Estimates, from a fitted model

# ML-estimated band gap energy [electron-volts]
Ba0.8Bi3ClO3.2 1.82
P2Rh0.95Lu0.05 0.88
K2CoSn3Se8 1.45
Mg2Sn0.6Ge0.4 (Fm-3m) 0.44
hexagonal WSe1.75S0.25 (No. 194) 1.68
KB3As2S10 2.75
Cu3BS9 2.04
Rb0.7K0.3CuZrS3 1.45